Estimates, from a fitted model

# ML-estimated highest phonon frequency [cm⁻¹]
Gd2MnZnO6, 652
CuMnHo2Si3O12, 1042
HgC4ON2Na4I2, 1921
RuNa2S3, 390
TlCa2AsO, 412
CdNaSb, 163
Sm2O2GeN2, 837
Mg2As0.18P1.82O7, 1224